Values estimated by a neural network for known or invented materials (not simulated directly):

Compound & Symmetry & Theory & Smallest principal plasma frequency [eV] \\
\hline
Co2Ni3Ir & R-3m & ML-r2SCAN & 4.8 \\
PtGd2Ge2 & C2/m & ML-r2SCAN & 1.9 \\
Zn3Pt4Ba2I & P-4m2 & ML-r2SCAN & 1.8 \\
IrFeSc5Sr4 & P-42m & ML-r2SCAN & 1.2 \\
RhFeSr4 & I422 & ML-r2SCAN & 1.6 \\
In2ScYTe4 & P2/m & ML-r2SCAN+rVV10 & 0.4 \\
BiSnP & P3m1 & ML-r2SCAN+rVV10 & 6.0 \\
Pt7Ni15AlSc3 & P4/mmm & ML-r2SCAN & 2.7 \\
CeSbPb & P-62m & ML-r2SCAN & 1.2 \\
La3Ni8Au & R3m & ML-r2SCAN & 1.7 \\
Re2In2ZnMg8N8 & Cmmm & ML-r2SCAN & 0.6 \\
Pt4CuNi & C2/m & ML-r2SCAN & 4.3 \\
PdCaGe2 & Pmmn & ML-r2SCAN & 1.9 \\
Al3Sc8Ge9 & C2/m & ML-r2SCAN & 2.1 \\
Ti6NbCo5Ag2 & Pmm2 & ML-r2SCAN & 1.6 \\
MoRh3 & Imm2 & ML-r2SCAN & 5.2 \\
Ti3Al2S6 & P-1 & ML-r2SCAN & 0.6 \\
Al2Zn2Zr & I4/mmm & ML-r2SCAN & 3.5 \\
La2Al8Fe4Pd3W & P3m1 & ML-r2SCAN & 1.2 \\
BeIr2Tb2 & C2/c & ML-r2SCAN & 2.2 \\
IrLa3 & Pnma & ML-r2SCAN & 1.9 \\
ordered In0.75Ga0.25Sn & P4/mmm & ML-r2SCAN & 8.0 \\
PdCu2GaZr8 & R3m & ML-r2SCAN & 1.9 \\
Ge3TiPt2 & Cmcm & ML-r2SCAN & 2.9 \\